Machine-learning estimates, not calculations

We ran ML-predicted HSE06 on Mo substituting for Al and Li on the Al sublattice on neighbouring sites in zinc-blende AlAs and found that its reaction energy gain for Li_Al(-1) + Mo_Al(+2) → Li_Al–Mo_Al(+1) is 0.91 eV.

We ran estimated HSE06 on a nearest-neighbor pair of a N interstitial and an extra, interstitial Fe atom in wurtzite BeO [P63mc] and found that its charge-neutral pair binding energy is 3.81 eV.

We ran ML-HSE06 on a Mo_Ga substitution beside Al on the Ga site in β-Ga2O3 and found that its binding energy at E_F = mid-gap is -0.02 eV.

We ran estimated HSE06 on substitutional Co on the Ge site directly beside substitutional Ag on the Ge site in zinc-blende SiGe [F-43m] (an ordered alloy) and found that its neutral-state association energy is 0.6 eV.

We ran ML-estimated HSE06 on the Na_Ga-Be_i complex in α-GaN and found that its complex binding energy for total charge 0 is 3.04 eV.

We ran surrogate HSE06 on interstitial C and one Lu atom in place of a host Ga atom on neighbouring sites in cubic GaAs and found that its binding energy of the neutral pair is 0.39 eV.

When Br substituting for O and Ge at a site normally held by Si on neighbouring sites in α-quartz SiO2 is calculated with ML-HSE06, the binding energy (Fermi level at mid-gap) is 0.35 eV.

When the first-neighbour pair formed by one C atom in an interstitial position and the P-on-Se substitution in bulk 2H-WSe2 is calculated with estimated HSE06, the binding energy (positive if they attract) (between neutral defects) is 2.04 eV.